Task: estimate the ML-r2SCAN+rVV10 result for F7RuYb (Cmmm).
Answer: E_form -2.94 eV atom⁻¹

Q: What does ML-r²SCAN give for non-crystalline In-Sn-Zn-O (cation ratio In:Sn:Zn = 62:30:8) (remark: a learned potential made the glass)?
A: The DC dielectric constant is 15.7.